Estimates, from a fitted model

Columns: ML-estimated band-gap energy [electronvolts]; ML-estimated Debye characteristic temperature [K]; ML-estimated formation enthalpy [eV/atom]; ML-estimated polycrystalline bulk modulus [GPa]; ML-estimated thermal conductivity [W/(m K)]
KScS4: 2.33 318 -1.38 41.1 2.1
Te0.96Hg0.04Se: 0.98 158 -0.02 19.9 1.2
Li0.96Na0.04EuAs (Pnma): 0.85 267 -1.18 41.8 2.3
CsTmTe3O8 (R-3): 3.43 227 -1.86 36.5 1.0
Cs2KInCl6: 4.83 172 -2.01 18.3 0.73
Zn0.365Ga0.453Se0.25S0.75: 3.11 298 -0.96 55 3.5
Cu2.06Zn1.02Ge0.513Sn0.057Si0.41Se4: 1.53 266 -0.47 68 2.0
CsPbI1.17Br1.83: 2.22 112 -1.29 13.9 0.25
CaPH3O5: 7.49 454 -2.19 51 1.6
K5TaSb2S8: 2.19 191 -1.10 18.7 0.69
ZnGa1.94Al0.06Se4: 2.49 262 -0.81 48.1 3.2
Cd3PSe4I: 2.33 164 -0.50 30.6 0.62
PTeBiSe2: 0.61 169 -0.18 36.6 0.75
Rb2Cd5Sb4: 0.41 143 -0.31 26.4 0.9
GdV2PrO8: 3.41 380 -3.14 114 5.5
F10O7Br0.3Cl0.7N4: 4.04 191 -0.54 10.0 1.1